Task: estimate the ML-r2SCAN+rVV10 with HSE06 band edges result for AlSb(111)B covered by PbS(111), lattice match 2.
Answer: E_v(film) - E_v(substrate) -0.4 eV

Task: estimate the ML-r2SCAN+rVV10 with HSE06 band edges result for Ca2Pt3O8(0001) covered by Na2PtO2(001).
Answer: E_v(film) - E_v(substrate) 0.8 eV

Task: estimate the ML-r2SCAN+rVV10 with HSE06 band edges result for NaBr(100) covered by hexagonal Si3N4(10-10).
Answer: E_v(film) - E_v(substrate) 0.5 eV

Q: What does ML-r2SCAN+rVV10 with HSE06 band edges give for LiRhO2(10-14) covered by Cu2CdGeTe4(110)?
A: The E_v(film) - E_v(substrate) is 0.9 eV.